Within ML-r²SCAN+rVV10, the (101) surface of Sn₂YBaSe (P4/nmm) is found to have a surface energy of 0.63 J/m².
The (100) surface of Sn₄Ni₅Mg₄ (P4̄3m) was studied in ML-r2SCAN meta-GGA, where its surface energy equals 1.23 J/m².